Compound & Space group & System & Method & Remark & Charge-state transition level (0/1-) referenced to the VBM [eV] \\
\hline
CdGa4As4Se & R3m & Li on Cd's site & ML-r²SCAN with HSE06 band edges & further charges may be stable & 0.04 \\
lapieite (CuNiSbS$_{3}$) & - & tin dopant on an antimony site & ML-r²SCAN with HSE06 band edges & further charges may be stable & 0.21 \\
CaSr$_{2}$SbO$_{4}$F & I4/mcm & fluorine monovacancy & ML-DFT-HSE06 & further charges may be stable & 3.76 \\
Cs2SrYbAs2 & P-4m2 & As vacancy & ML-DFT-HSE06 & further charges may be stable & 1.64 \\
Ga4Sb3As & I-42m & Ni on Ga's site & ML-r²SCAN+rVV10 with HSE06 band edges & further charges may be stable & 0.14 \\
Ga2O3 & C2/m & Fe on Ga's site & ML-PBE0 & further charges may be stable & 3.94 \\
NaLi$_{2}$Bi & P$\bar{3}$m1 & gold dopant on a lithium site & ML-r²SCAN+rVV10 with HSE06 band edges & further charges may be stable & 0.42 \\
LiGeNbO$_{5}$ & P2$_{1}$/c & nitrogen dopant on an oxygen site & ML-r²SCAN with HSE06 band edges & further charges may be stable & 2.22 \\